# ML estimates for materials that may not exist

We ran ML-HSE06+SOC on the AlP/Al0.75Ga0.25As0.6875Sb0.3125 interface, coherently strained to (110)-oriented InP (remark: this method failed a lab check) and found that its valence band offset of AlP with respect to Al0.75Ga0.25As0.6875Sb0.3125 is -0.70 eV.
When the a-SiO2/crystalline Sc interface is calculated with ML-r2SCAN meta-GGA (remark: a learned potential made the glass; this method failed a lab check), the effective metal work function is 3.30 eV.
We ran ML-r2SCAN+rVV10 on C18H14BrNO [P2_1] (temperature: 300) and found that its isotopically pure average lattice thermal conductivity at 300 K (r2SCAN, BTE) is 1.34 W/m-K.
We ran ML-r2SCAN meta-GGA on the (01-12) Cs2SnF6 surface [P-3m1] and found that its valence band maximum below the vacuum level is 8.75 eV.
We ran ML-r2SCAN+rVV10 on Mg5N2Se2 [Pbam] and found that its shear modulus is 51 GPa.
When ordered CuAlTe0.5Se1.5 [C2] is calculated with ML-r2SCAN meta-GGA, the static relative permittivity is 9.3.
When the a-Al0.5Ti0.5O1.5N0.17/4H-SiC insulator-semiconductor interface is calculated with ML-r2SCAN with hybrid band edges (remark: a learned potential made the glass; this method failed a lab check), the conduction band offset (Al0.5Ti0.5O1.5N0.17 relative to 4H-SiC) is -0.22 eV.
When Fm-3m Ca(111) on P63/mmc MoS2(0001) is calculated with ML-r2SCAN+rVV10 with HSE06 band edges (remark: this method failed a lab check), the n-SBH is 0.50 eV.
When CrInF6 [P-1] is calculated with ML-r2SCAN+U, the predicted band gap Eg is 3.33 eV.
We ran ML-r2SCAN+rVV10 on tetragonal Ba2TiSi2O8(110) on a tetragonal TaO2(100) substrate (remark: this method failed a lab check) and found that its work of separation (WoS) is 1.33 J m⁻².
When the a-Y0.8Al0.2O1.5/GaAs insulator-semiconductor interface is calculated with ML-r2SCAN with hybrid band edges (remark: a learned potential made the glass; this method failed a lab check), the conduction band offset (Y0.8Al0.2O1.5 relative to GaAs) is 1.95 eV.
We ran ML-r2SCAN+rVV10 with HSE06 band edges on a film of Zn(0001) on LaScO3(010) and found that its n-SBH is 2.55 eV.